Estimated by a model fitted to DFT

- alpha-quartz SiO2 (P3221), 1NN complex of one Ga atom in place of a host Si atom with the Ba_Si substitutional defect: ML-predicted HSE06 (remark: shallow levels aren't counted) ε(+2/+1) − E_V 0.16 eV
- diamond cubic Si (Fd-3m), Bi on Si's site next to interstitial vanadium (V, which isn't a vacancy): estimated HSE (remark: shallow levels aren't counted) trap level E_t − E_v (+/0) 0.81 eV
- β-Ga2O3, one N atom in place of a host O atom paired with Cu occupying one Ga site at nearest-neighbour distance: surrogate HSE06 equilibrium binding energy at the host's own trapped hole's level 1.66 eV
- SiC (P63mc), Zr_i with charge +2, 4H: ML-predicted r2SCAN activation energy for migration 2.11 eV
- wurtzite AlN, Y in place of one Al atom paired with a Li_i interstitial: surrogate HSE06 binding energy in the neutral charge state 0.43 eV
- GaN (P63mc), Ti interstitial with charge +4, wurtzite: ML-estimated r2SCAN migration barrier 1.82 eV
- diamond, mobile interstitial Br carrying total charge 0: ML-r2SCAN migration barrier 4.98 eV
- zinc-blende GaSb, 1NN complex of the Ca_Ga substitutional defect with a single S atom replacing Sb: ML-predicted HSE06 binding energy (positive if they attract) (between neutral defects) 1.7 eV
- HfZrO4 (Pc), 1NN complex of the Cr interstitial with a vacancy on the Zr sublattice, an ordered alloy: ML-predicted HSE06 (remark: shallow levels aren't counted) charge transition level (-3/-4) below the conduction band minimum 0.57 eV
- alpha-Al2O3, nearest-neighbour configuration of the Na_i defect and a single Si atom replacing O: surrogate HSE06 (remark: shallow levels aren't counted) ε(+5/+3) above the valence band maximum 2.01 eV
- bixbyite Sc2O3, first-neighbour pair formed by the F-on-O substitution and the Fe_Sc substitutional defect: estimated HSE06 energy gain upon F_O(-1) + Fe_Sc(-1) → F_O–Fe_Sc(-2) 0.87 eV
- polar orthorhombic HfO2, nearest-neighbor pair of a silicon atom occupying a hafnium site and lutetium substituting for hafnium: surrogate HSE06 binding energy (positive if they attract) (Lu_Hf(0) + Si_Hf(+1) → Lu_Hf–Si_Hf(+1)) 0.44 eV